Machine-learning estimates, not calculations

monoclinic HfO<sub>2</sub> (P2<sub>1</sub>/c), interstitial vanadium atom neighboring a missing hafnium atom by ML-predicted hybrid DFT (HSE06) (remark: shallow levels aren't counted) -> (-/+) level relative to the valence band maximum 1.72 eV